{"compound": "TbNd3Al8RhAu3", "space_group": "No. 63", "method": "ML-r2SCAN", "reflectance at a wavelength of 450 nm [%]": 48.5}
{"compound": "NbSe2Br2", "space_group": "No. 12", "system": "at 300 K", "method": "ML-r2SCAN+rVV10", "phonon frequency below which 50% of the heat is carried [1/cm]": 35.6}